# Neural-network predictions

Within ML-HSE06 + SOC, the junction between AlN and In$_{0.3125}$Al$_{0.4375}$Ga$_{0.25}$N, (0001) orientation, at the in-plane lattice constant of AlN (remark: this method failed a lab check) is found to have a valence band discontinuity ΔE$_v$ (positive if higher in the first layer) of -0.96 eV.
Within ML-HSE06 + SOC, AlSb/In0.5Al0.5As0.5Sb0.5 on GaSb(110) (remark: this method failed a lab check) is found to have a valence band discontinuity ΔE$_v$ (positive if higher in the first layer) of 0.12 eV.
the junction between Al$_x$Ga$_{1-x}$P (x = 0.6875) and In$_x$Al$_{1-x}$P (x = 0.25), (001) orientation, at the in-plane lattice constant of GaAs was studied in ML-HSE06 + SOC (remark: this method failed a lab check), where its valence band discontinuity ΔE$_v$ (positive if higher in the first layer) equals 0.12 eV.
the junction between In$_x$Ga$_{1-x}$As (x = 0.0625) and Al$_x$Ga$_{1-x}$P (x = 0.375), (001) orientation, at the in-plane lattice constant of Al$_{0.1875}$Ga$_{0.8125}$P was studied in ML-HSE06 + SOC (remark: this method failed a lab check), where its valence band discontinuity ΔE$_v$ (positive if higher in the first layer) equals 0.99 eV.
the junction between Al$_x$Ga$_{1-x}$As (x = 0.5) and AlSb, (001) orientation, at the in-plane lattice constant of GaAs was studied in ML-HSE06 + SOC (remark: this method failed a lab check), where its valence band discontinuity ΔE$_v$ (positive if higher in the first layer) equals -1.01 eV.
the junction between MgS and InAs, (110) orientation, at the in-plane lattice constant of InP was studied in ML-HSE06 + SOC (remark: this method failed a lab check), where its valence band discontinuity ΔE$_v$ (positive if higher in the first layer) equals -2.36 eV.
Zn0.5625Cd0.4375Se/InAs0.1875P0.8125 on InAs0.6875Sb0.3125(001) was studied in ML-HSE06 + SOC (remark: this method failed a lab check), where its valence band discontinuity ΔE$_v$ (positive if higher in the first layer) equals -0.40 eV.
the junction between Al$_x$Ga$_{1-x}$As (x = 0.875) and In$_x$Al$_{1-x}$As (x = 0.0625), (001) orientation, at the in-plane lattice constant of GaAs was studied in ML-HSE06 + SOC (remark: this method failed a lab check), where its valence band discontinuity ΔE$_v$ (positive if higher in the first layer) equals 0.00 eV.
Within ML-HSE06 + SOC, the junction between GaSb and In$_{0.375}$Al$_{0.625}$As$_{0.5625}$Sb$_{0.4375}$, (001) orientation, at the in-plane lattice constant of In$_{0.9375}$Al$_{0.0625}$As$_{0.4375}$Sb$_{0.5625}$ (remark: this method failed a lab check) is found to have a valence band discontinuity ΔE$_v$ (positive if higher in the first layer) of 0.44 eV.
Within ML-HSE06 + SOC, the junction between Hg$_x$Zn$_{1-x}$S (x = 0.5) and AlP$_{1-x}$Sb$_x$ (x = 0.375), (001) orientation, at the in-plane lattice constant of ZnSe$_{0.9375}$Te$_{0.0625}$ (remark: this method failed a lab check) is found to have a valence band discontinuity ΔE$_v$ (positive if higher in the first layer) of -1.07 eV.
the junction between Al$_x$Ga$_{1-x}$N (x = 0.875) and In$_x$Al$_{1-x}$N (x = 0.25), (0001) orientation, at the in-plane lattice constant of GaN was studied in ML-HSE06 + SOC (remark: this method failed a lab check), where its valence band discontinuity ΔE$_v$ (positive if higher in the first layer) equals -0.32 eV.
the junction between GaAs and Zn$_{0.75}$Mg$_{0.25}$S$_{0.375}$Se$_{0.5625}$Te$_{0.0625}$, (001) orientation, at the in-plane lattice constant of GaAs was studied in ML-HSE06 + SOC (remark: this method failed a lab check), where its valence band discontinuity ΔE$_v$ (positive if higher in the first layer) equals 1.07 eV.
Within ML-HSE06 + SOC, the junction between Al$_x$Ga$_{1-x}$As (x = 0.875) and In$_{0.1875}$Ga$_{0.8125}$P$_{0.5}$Sb$_{0.5}$, (001) orientation, at the in-plane lattice constant of InP (remark: this method failed a lab check) is found to have a valence band discontinuity ΔE$_v$ (positive if higher in the first layer) of -0.61 eV.
Within ML-HSE06 + SOC, the junction between In$_{0.75}$Ga$_{0.25}$As$_{0.4375}$P$_{0.5625}$ and AlP, (001) orientation, at the in-plane lattice constant of InP (remark: this method failed a lab check) is found to have a valence band discontinuity ΔE$_v$ (positive if higher in the first layer) of 0.39 eV.
the junction between In$_{0.25}$Al$_{0.625}$Ga$_{0.125}$As and Al$_x$Ga$_{1-x}$P (x = 0.125), (001) orientation, at the in-plane lattice constant of GaAs$_{0.125}$P$_{0.875}$ was studied in ML-HSE06 + SOC (remark: this method failed a lab check), where its valence band discontinuity ΔE$_v$ (positive if higher in the first layer) equals 0.51 eV.
the junction between In$_{0.5}$Ga$_{0.5}$As$_{0.25}$P$_{0.75}$ and Cd$_x$Mg$_{1-x}$S (x = 0.0625), (001) orientation, at the in-plane lattice constant of AlAs was studied in ML-HSE06 + SOC (remark: this method failed a lab check), where its valence band discontinuity ΔE$_v$ (positive if higher in the first layer) equals 2.13 eV.